Within ML-DFT (r2SCAN), the a-SiO₂/a-HfO₂ interface with In–Lu oxide interlayer (cation ratio 75:25) (remark: a learned potential made the glass; this method failed a lab check; the HfO2 is largely crystalline) is found to have a ΔV_T of -0.159 V.

amorphous SiO₂/HfO₂ with a mixed-oxide dipole layer (50% Nb, 50% Zr, 10.9×10¹⁴ cations/cm²) was studied in ML-DFT (r2SCAN) (remark: a learned potential made the glass; this method failed a lab check; the HfO2 is largely crystalline), where its ΔV_T equals -0.114 V.

Within ML-DFT (r2SCAN), amorphous SiO₂/HfO₂ with a dipole layer of Th oxide (3.6×10¹⁴ cations/cm²) (remark: a learned potential made the glass; this method failed a lab check; the HfO2 is largely crystalline) is found to have a ΔV_T of -0.413 V.

the a-SiO₂/a-HfO₂ interface with P–Sc oxide interlayer (cation ratio 75:25) was studied in ML-DFT (r2SCAN) (remark: a learned potential made the glass; this method failed a lab check; the HfO2 is largely crystalline), where its ΔV_T equals -0.395 V.

amorphous SiO₂/HfO₂ with a dipole layer of Zr oxide (3.6×10¹⁴ cations/cm²) was studied in ML-DFT (r2SCAN) (remark: a learned potential made the glass; this method failed a lab check; the HfO2 is largely crystalline), where its ΔV_T equals -0.091 V.

Within ML-DFT (r2SCAN), the a-SiO₂/a-HfO₂ interface with Co–Sn oxide interlayer (cation ratio 50:50) (remark: a learned potential made the glass; this method failed a lab check; the HfO2 is largely crystalline) is found to have a ΔV_T of -0.091 V.

the a-SiO₂/a-HfO₂ interface with Sr–Dy oxide interlayer (cation ratio 75:25) was studied in ML-DFT (r2SCAN) (remark: a learned potential made the glass; this method failed a lab check; the HfO2 is largely crystalline), where its ΔV_T equals -1.004 V.

Within ML-DFT (r2SCAN), amorphous SiO₂/HfO₂ with a mixed-oxide dipole layer (50% Mg, 50% Ho, 10.9×10¹⁴ cations/cm²) (remark: a learned potential made the glass; this method failed a lab check; the HfO2 is largely crystalline) is found to have a ΔV_T of -0.335 V.

the a-SiO₂/a-HfO₂ interface with Zr–Dy oxide interlayer (cation ratio 75:25) was studied in ML-DFT (r2SCAN) (remark: a learned potential made the glass; this method failed a lab check; the HfO2 is largely crystalline), where its ΔV_T equals -0.156 V.

the a-SiO₂/a-HfO₂ interface with Mo–Ta oxide interlayer (cation ratio 50:50) was studied in ML-DFT (r2SCAN) (remark: a learned potential made the glass; this method failed a lab check; the HfO2 is largely crystalline), where its ΔV_T equals -0.286 V.

amorphous SiO₂/HfO₂ with a mixed-oxide dipole layer (50% In, 50% Nb, 10.9×10¹⁴ cations/cm²) was studied in ML-DFT (r2SCAN) (remark: a learned potential made the glass; this method failed a lab check; the HfO2 is largely crystalline), where its ΔV_T equals -0.139 V.

Within ML-DFT (r2SCAN), amorphous SiO2/HfO2 with an oxide layer of Rb, at 10.9×10¹⁴ cations/cm² (remark: a learned potential made the glass; this method failed a lab check; the HfO2 is largely crystalline) is found to have a ΔV_T of -2.192 V.